These calculated values have been blurred a little, so none is exact.

In the case of the O-Sc pair (O_C–Sc_Si) in 4H-CSi, the binding energy Eb (> 0 is attractive) for neutral defects from approximate hybrid DFT (HSE06) is about 4.2 eV.
System: Ga on Si's site next to Ga on Si's site in α-quartz SiO2 (P3221); functional: approximate hybrid DFT (HSE06); binding energy Eb (> 0 is attractive) for neutral defects: 1.09 eV.
In approximate hybrid DFT (HSE06), the binding energy Eb (> 0 is attractive) for neutral defects associated with the F-vacancy pair (F_O–V_Sr) in tetragonal O3SrTi (remark: sensitive to the host's soft mode; the perfect host can distort, which the reference lacks; the host may rearrange around v_Sr(0)) is about 2.67 eV.
Going by approximate hybrid DFT (HSE06), the binding energy Eb (> 0 is attractive) for neutral defects for the Li-Zn pair (Li_Zn–Zn_Ga) in GaInO4Zn (P2/m, monoclinic, ordered alloy phase) should be 0.03 eV.
